Machine-learning estimates, not calculations

Im3̄m Fe(111) on P4/mmm Ba₂Nb₅O₉(001) by estimated r2SCAN+rVV10 → interfacial work of separation 2.04 J m⁻²